Estimates, from a fitted model

Each compound, then its ML-estimated elastic stiffness constant C12 [gigapascals]
MgP is 40.8
Cs2Cr2PbO8 is 21.2
Ta0.49W0.51 is 189
Nb0.81Mo0.19 (Im-3m) is 139
HoSnAu3 is 92
CeHf10Si2Ge8 is 77
PrZnHg is 42.8
LuLi is 27.8
Zn2C (Fm-3m, #225) is 50.0